formula, method, remark, Vt shift [V]
amorphous SiO2/HfO2 gate stack with 75% Pa–25% Ga oxide dipole layer, ML-r2SCAN meta-GGA, a learned potential made the glass; this method failed a lab check; the HfO2 is largely crystalline, -0.133
amorphous SiO2/HfO2 with an oxide layer of 75% Sc and 25% Pb, ML-r2SCAN meta-GGA, a learned potential made the glass; this method failed a lab check; the HfO2 is largely crystalline, -0.342
amorphous SiO2/HfO2 gate stack with 75% Sc–25% Cs oxide dipole layer, ML-r2SCAN meta-GGA, a learned potential made the glass; this method failed a lab check; the HfO2 is largely crystalline, -0.625
amorphous SiO2/HfO2 with an oxide layer of 50% Gd and 50% Ta, ML-r2SCAN meta-GGA, a learned potential made the glass; this method failed a lab check; the HfO2 is largely crystalline, -0.209
"amorphous SiO2/HfO2 with an oxide layer of Tm, at 10.9×10¹⁴ cations/cm²", ML-r2SCAN meta-GGA, a learned potential made the glass; this method failed a lab check; the HfO2 is largely crystalline, -0.244
amorphous SiO2/HfO2 gate stack with 50% C–50% Y oxide dipole layer, ML-r2SCAN meta-GGA, a learned potential made the glass; this method failed a lab check; the HfO2 is largely crystalline, -0.421
amorphous SiO2/HfO2 gate stack with 50% Sm–50% W oxide dipole layer, ML-r2SCAN meta-GGA, a learned potential made the glass; this method failed a lab check; the HfO2 is largely crystalline, -0.297
amorphous SiO2/HfO2 gate stack with 50% La–50% Ti oxide dipole layer, ML-r2SCAN meta-GGA, a learned potential made the glass; this method failed a lab check; the HfO2 is largely crystalline, -0.355